Properties predicted by machine learning (not simulated directly)

ML-DFT (r2SCAN) run on NaRaPO4 [P61] finished: θ_D (from mean phonon frequency) = 760 K